# A fitted model's guesses for known or invented materials (not first-principles results)

film of Ba on Ga2AsSb(110) by ML-r²SCAN → interface energy E_int -2.12 J/m^2